OK so RuTaO$_4$ has an ML-estimated C_11 of 411 gigapascals.